| Crystal | Space group | Case | Theory | Remark | Result |
|---|---|---|---|---|---|
| InAs0.1875P0.8125/In0.25Ga0.75Sb on AlSb(110) | - | - | ML-HSE06 + spin-orbit coupling | this method failed a lab check | CBO (In0.25Ga0.75Sb − InAs0.1875P0.8125) 0.63 eV |
| MnCu4AgP2S8 | Cm | 300 K | ML-r²SCAN | - | isotopically pure lattice thermal conductivity 1.36 W m-1 K-1 |
| Cr(110) on top of YVO4(110) | - | - | ML-r2SCAN+rVV10 with HSE06 band edges | - | n-type Schottky barrier 0.36 eV |
| amorphous Si78Ta22 oxynitride with 6% N | - | - | ML-r²SCAN | a learned potential made the glass | formation energy per atom -2.77 eV/atom |
| Sn(110) [I41/amd] on top of PbBr2(100) [Pnma], coincidence cell 4 | - | - | ML-r2SCAN+rVV10 with HSE06 band edges | this method failed a lab check | n-type Schottky barrier 1.11 eV |
| junction between In0.5Al0.5As and AlAs0.5625Sb0.4375 grown on InP(001) | - | - | ML-HSE06 + spin-orbit coupling | this method failed a lab check | VBO (In0.5Al0.5As − AlAs0.5625Sb0.4375) -0.22 eV |
| Rb6Mg3Se4S2 | Pmc21 | - | ML-r2SCAN+rVV10 | - | CBM effective mass 0.31 m0 |
| CuAu3(100) [Pm-3m] on top of YPO4(110) [I41/amd] | - | - | ML-r2SCAN+rVV10 with HSE06 band edges | this method failed a lab check | n-type Schottky barrier 3.40 eV |
| Li4RhSnO6 | I-4m2 | - | ML-r2SCAN+U | - | predicted electronic band gap 0.31 eV |
| Si2SeS3 | Cm | S_Se + Se_S antisite pair, charge: 0 | ML-r2SCAN+rVV10 | - | formation energy of a pair of neighbouring anti-site defects 0.02 eV |
| BiAsS3 | Pnma | Cd on As's site | an ML model of the study of a defect (r2SCAN+rVV10, against HSE06's band edges) | further charges may be stable | ΔEf of the defect at midgap under optimal growth conditions for its formation 0.45 eV |
| Ca2SiSe4 | Pnma | Si on Se's site | ML-HSE06 | further charges may be stable | (−/0) thermodynamic transition level above the valence band edge 2.37 eV |
| CrTi3N | Cmcm | (021) surface | ML-r²SCAN | - | specific surface energy 2.20 J/m2 |
| MnSi/InP(100) Schottky contact | - | - | ML-r²SCAN | - | areal energy density of the interface 1.86 J/m2 |
| ThCu4Ga | P63mc | - | ML-r²SCAN | - | E_form -0.26 eV/atom |
| Cu3Au(111) on top of LaScO3(001) | - | - | ML-r2SCAN+rVV10 | this method failed a lab check | reversible work per unit area to separate the interface into two free surfaces 1.13 J/m2 |